Neural-network predictions for materials that may not exist.

Calculations on the (10-11) Ag2La surface in P6/mmm, No. 191 with ML-r²SCAN yield an E_surf of 0.84 J/m². Calculations on the (212) ZnPt6Cr surface in P4/mmm, No. 123 with ML-r²SCAN yield an E_surf of 1.94 J/m². Calculations on the (101) CuPt7Ge2 surface in I4/mmm, No. 139 with ML-r²SCAN yield an E_surf of 1.54 J/m². With ML-r²SCAN, we obtain for the (11-21) IrY6Sb2 surface in P-62m, No. 189 an E_surf of 1.00 J/m². Calculations on the (110) calcium molybdate surface in C2/m, No. 12 with ML-r2SCAN+rVV10 yield an E_surf of 0.45 J/m². With ML-r²SCAN, we obtain for the (111) surface of RbZnSb in Pnma an E_surf of 0.29 J/m². With ML-r2SCAN+D4, we obtain for the (100) Al3O5H surface in P1, No. 1 an E_surf of 1.72 J/m². Calculations on the (111) La7Sr surface in Fm-3m, No. 225 with ML-r²SCAN yield an E_surf of 0.66 J/m². With ML-r2SCAN+rVV10, we obtain for the (110) Cr2FeSeS3 surface in Cm, No. 8 an E_surf of 0.91 J/m². Calculations on the (113) surface of SrLaAlS4 in P21/m with ML-r²SCAN yield an E_surf of 0.49 J/m². With ML-r²SCAN, we obtain for the (201) AlIrMg6 surface in Pm-3, No. 200 an E_surf of 1.00 J/m². With ML-r²SCAN, we obtain for the (113) Sn2CoHf2 surface in P-4m2, No. 115 an E_surf of 1.30 J/m². With ML-r²SCAN, we obtain for the (10-10) Mg3SiB4 surface in P-6m2, No. 187 an E_surf of 1.42 J/m². With ML-r²SCAN, we obtain for the (110) copper(I) phosphide surface in Pnma, No. 62 an E_surf of 0.91 J/m². Calculations on the (01-12) AlCu6Ge surface in R-3m, No. 166 with ML-r²SCAN yield an E_surf of 1.33 J/m². With ML-r2SCAN+rVV10, we obtain for the (001) lanthanum niobate surface in P2_1/c, No. 14 an E_surf of 1.06 J/m². With ML-r²SCAN, we obtain for the (001) Ga9Ni13 surface in C2/m, No. 12 an E_surf of 1.72 J/m². Calculations on the (001) GaRbC9Te2 surface in Fmmm, No. 69 with ML-r²SCAN yield an E_surf of 0.06 J/m². With ML-r2SCAN+rVV10, we obtain for the (010) HfWSe2S2 surface in Pmc2_1, No. 26 an E_surf of 0.23 J/m². Calculations on the (310) PbSeS surface in Ima2, No. 46 with ML-r²SCAN yield an E_surf of 0.25 J/m². With ML-r²SCAN, we obtain for the (010) InHo3S6 surface in Cmc2_1, No. 36 an E_surf of 0.76 J/m². Calculations on the (11-21) surface of ThPtHg in P-6m2 with ML-r2SCAN+rVV10 yield an E_surf of 1.31 J/m². Calculations on the (015) Nb5Pd4La2 surface in Fmmm, No. 69 with ML-r²SCAN yield an E_surf of 1.59 J/m². With ML-r²SCAN, we obtain for the (10-14) surface of ZrHfC2 in R-3m an E_surf of 1.79 J/m². With ML-r²SCAN, we obtain for the (111) ScONi5 surface in P4/mmm, No. 123 an E_surf of 1.78 J/m². With ML-r²SCAN, we obtain for the (103) Sn9NdPr2 surface in I4_1md, No. 109 an E_surf of 0.60 J/m². Calculations on the (331) AlPtGaLi surface in F-43m, No. 216 with ML-PBEsol yield an E_surf of 1.22 J/m². With ML-r2SCAN+rVV10, we obtain for the (001) surface of Ba2Cu2Se2S in Fdd2 an E_surf of 0.60 J/m². With ML-r²SCAN, we obtain for the (0001) BiSnK surface in P6_3mc, No. 186 an E_surf of 0.33 J/m². With ML-r2SCAN+rVV10, we obtain for the (011) ScCuSe2 surface in Pnma, No. 62 an E_surf of 0.59 J/m². Calculations on the (010) ordered Mo1.5W1.5SN surface in Cm, No. 8 with ML-r²SCAN yield an E_surf of 2.08 J/m². With ML-r²SCAN, we obtain for the (11-2) SrCa4Ge2N6 surface in Cc, No. 9 an E_surf of 1.10 J/m².